rhombohedral AlGa2Pd4La (R-3m) / ML-r2SCAN / plasma frequency ω_p: 5.22 eV
LiThMgNiHg (P4/mbm) / ML-r2SCAN / plasma frequency ω_p: 3.55 eV
Ni8Al2As (Immm) / ML-r2SCAN / plasma frequency ω_p: 3.57 eV
orthorhombic Pd2ScBa6 (Immm) / ML-r2SCAN / plasma frequency ω_p: 1.52 eV
cubic SnCoGe (F-43m) / ML-r2SCAN / plasma frequency ω_p: 5.50 eV
hexagonal Rh3IrIn9Mg3 (P6_3/mmc) / ML-r2SCAN / plasma frequency ω_p: 3.64 eV
Hf6GaCuRe2 (P4/mcc) / ML-r2SCAN / plasma frequency ω_p: 2.87 eV
tetragonal Au2AgPtNi4 (P4/mmm) / ML-r2SCAN / plasma frequency ω_p: 5.32 eV